Surrogate-model predictions for possibly hypothetical materials.

Within ML-r2SCAN, Sc7Pt3 in C2/m is found to have a colour parameter L* of 76.
I4/mcm Mo5Ge3(100) on I-42m Cu2CdGeTe4(001) was studied in ML-r²SCAN+rVV10 with HSE06 band edges (remark: this method failed a lab check), where its p-SBH equals 0.3 eV.
HfZrSc₃Nb₃Pd₂₄ in Pmm2 was studied in ML-r2SCAN, where its single-crystal elastic constant C66 equals 88 GPa.
Within ML-r2SCAN, ScCuS₂ in P3m1 is found to have an energy distance from the lowest conduction band to the next of 1.5 eV.
A (110)-oriented surface of CsOCN in Pnma was studied in ML-r²SCAN+rVV10, where its estimated surface band gap equals 5.0 eV.
K4PbO3(O2) in P-1 was studied in ML-r2SCAN, where its density equals 4.0 g cm⁻³.
Within ML-r2SCAN, CaMoRuSn₂ in I4̄m2 is found to have a R(633 nm) of 48 %.
Within ML-r2SCAN, ScFeOTe₂ in C2/c is found to have a DOS at E_F of 0.28 per eV per atom.
Within ML-r²SCAN+rVV10, LaMg2Sb2 in Cmcm is found to have a phonon free energy F_ph(50 K) of 25 meV atom⁻¹.
Within ML-r²SCAN+rVV10, GdAs₂ in Cmce is found to have a net magnetic moment μ of 0.00 Bohr magnetons per atom.
WMoO5 in Pc was studied in ML-r²SCAN+rVV10, where its maximum magnetic moment on an individual atom equals 0.6 μB.
Within ML-r2SCAN, NiSnZn₂ in Cmcm is found to have an electrical resistivity times electron MFP of 13 ×10⁻¹⁶ Ω m².
Ca₂Ta₆CoNi₄Ru₅ in P3m1 was studied in ML-r2SCAN, where its R(450 nm) equals 51 %.
Sc₄Ni₂Ti in R3̄m was studied in ML-r2SCAN, where its current spin polarisation P equals 0 %.
A V_P center in CuP₂ in P2₁/c was studied in ML-r²SCAN with HSE06 band edges (remark: further charges may be stable), where its donor level (+/0) below E_c equals 1.0 eV.
MoP(0001) grown on Cu(111), fit 2 was studied in ML-r²SCAN+rVV10, where its ΔΦ (film relative to the substrate) equals -0.6 eV.